Estimated by a model fitted to DFT

Q: What does ML-predicted r2SCAN+rVV10 give for the interface between Cu(001) and BaWO4(001) (remark: this method failed a lab check: a work of adhesion's change between two substrates)?
A: The work of separation is 0.72 J/m².

Task: estimate the ML-predicted r2SCAN+rVV10 result for P4/mbm Nb3B2(111) on P21/c As2S3(010) (remark: this method failed a lab check: work of separation).
Answer: work of separation 3.13 J/m²

Q: What does ML-predicted r2SCAN+rVV10 give for cubic Ni3Ge(100) on top of W(100) (Pm-3n)?
A: The work of separation is 6.44 J/m².

Q: What does ML-predicted r2SCAN+rVV10 give for Fm-3m NaBr(100) on C2/m Ga4GeO8(20-1)?
A: The work of separation is 0.25 J/m².